ML estimates for known or invented materials

We ran ML-r2SCAN+rVV10 on CuSiTe₄Se₂ (Pnma, #62) (T/K = 300) and found that its lattice thermal conductivity (c) is 0.6 W/(m K). When CaMgIn₃BiO₈ (R3m, #160) (T/K = 300) is calculated with ML-r²SCAN, the lattice thermal conductivity (c) is 6 W/(m K).